Machine-learning estimates (not simulated directly).

Q: What does ML-r²SCAN+rVV10 give for SnSe monolayer in contact with HfTe₂?
A: The unrelaxed work of separation is 0.33 J/m².

Task: estimate the ML-r²SCAN+rVV10 result for InSb₈Br₃O₈F₈ (Cmmm).
Answer: hole mass 1.69 m_e

Q: What does ML-HSE06+D3 give for Ga₃Ag₄SbAs₈Se₂₄ (P3̄1c)?
A: The energy of formation is -0.18 eV per atom.

Q: What does an ML model of a learned potential give for non-crystalline Ga₁₇Ge₁₀Sb₁₂Se₆₁?
A: The density is 4.74 g/cm³.

Q: What does ML-r²SCAN+rVV10 with HSE06 band edges give for Sc_{Mg} in Mg₂CdZn₂Te₅ (I4̄m2) (optimal growth conditions for forming the defect) (remark: further charges may be stable)?
A: The formation energy with Fermi level in mid gap is 0.89 eV.

Task: estimate the ML model of a dielectric-dependent hybrid with spin–orbit coupling result for β-Al₁.₅In₀.₂₅Ga₀.₂₅O₃/β-(Al₀.₆₂₅Ga₀.₃₇₅)₂O₃ on β-Al₁.₂₅In₀.₂₅Ga₀.₅O₃(2̄01) (remark: this method failed a lab check).
Answer: hole barrier from the first layer into the second 0.15 eV

Task: estimate the ML model of a dielectric-dependent hybrid with spin–orbit coupling result for LaSc₀.₇₅Y₀.₂₅O₃/PbSnO₃ on AgTa₀.₂₅Nb₀.₇₅O₃(001) (remark: this method failed a lab check).
Answer: hole barrier from the first layer into the second -0.49 eV

Q: What does ML-r²SCAN+rVV10 give for ZrTe2IBr (P-1)?
A: The mean electron mass is 1.33 electron masses.

Q: What does ML-DFT (PBEsol) give for LaYCr₂S₁₂ (P3̄m1)?
A: The shear modulus is 12.5 GPa.

Q: What does ML-r2SCAN meta-GGA give for the (0001) surface of Ti4Nb3Hg2Ga12 (P-3m1)?
A: The adsorption energy of N by r2SCAN is 1.03 eV.

Task: estimate the ML-r2SCAN meta-GGA result for Sc₃Rh₄In(112̄0) surface (R3̄m).
Answer: adsorption energy of H by r2SCAN -0.94 eV

Q: What does ML-HSE06 with spin–orbit coupling give for GaAsP (P content 87.5%)/Hg₀.₅Zn₀.₁₈₇₅Cd₀.₃₁₂₅Se on Si(001) (remark: this method failed a lab check)?
A: The electron barrier from the first layer into the second is -1.11 eV.